Estimated by a model fitted to DFT

When tetragonal iridium oxide (101)/monoclinic lutetium pyrosilicate (010) is calculated with surrogate r2SCAN+rVV10 (remark: this method failed a lab check: work of separation), the work of separation is 1.11 J m-2. We ran surrogate r2SCAN+rVV10 on a film of titanium aluminide (101) on niobium carbide (001) (remark: this method has passed no lab check, and failed one on pairs that react) and found that its work of separation is 2.8 J m-2.